A fitted model's guesses for real and hypothetical materials:

At the ML-HSE06 level, rhombohedral AuZnF₅ in #161 shows an estimated energy gap of 3.32 eV.